Surrogate-model predictions

{"formula": "diamond cubic Si", "sg": "Fd-3m", "case": "interstitial Co next to interstitial Ni", "xc": "estimated hybrid DFT (HSE06)", "remark": "shallow levels aren't counted", "transition level above valence band (+1/0) [eV]": 1.02}
{"formula": "m-ZrO2", "case": "Mo-for-Zr substitution paired with interstitial O", "xc": "estimated hybrid DFT (HSE06)", "binding energy (positive if they attract) (Fermi level at mid-gap) [eV]": 1.17}
{"formula": "AlN", "case": "Y-for-Al substitution paired with interstitial vanadium", "xc": "estimated hybrid DFT (HSE06)", "binding energy (positive if they attract) (Y_Al(0) + vanadium_i(-1) → Y_Al–vanadium_i(-1)) [eV]": 0.79}
{"formula": "4H-SiC", "sg": "P63mc", "case": "vacancy of C next to interstitial F", "xc": "ML-estimated hybrid DFT (HSE06)", "remark": "shallow levels aren't counted", "transition level above valence band (+2/+1) [eV]": 0.5}